Machine-learning estimates, not calculations

compound & method & remark & work of separation W$_{sep}$ [J/m2] \\
\hline
hexagonal Nb$_3$Se$_4$ (10$\bar{1}$0) on cubic Co (100) & ML-predicted r2SCAN+rVV10 & - & 1.72 \\
hexagonal SrPd$_5$ (0001) on hexagonal Cr$_2$AlC (0001) & ML-predicted r2SCAN+rVV10 & - & 5.1 \\
TiSi (001) with a Cu$_3$Au (111) overlayer & ML-predicted r2SCAN+rVV10 & this method has passed no lab check, and failed one on pairs that react & 2.83 \\
tetragonal Zr$_9$S$_2$ (001) on cubic YPo (100) & ML-predicted r2SCAN+rVV10 & - & 1.78 \\